# Properties predicted by machine learning for materials that may not exist (not first-principles results)

Calculations on orthorhombic Tm3GaS(201) surface (Pnma) with ML-r2SCAN meta-GGA yield a vacuum work function of 3.25 eV.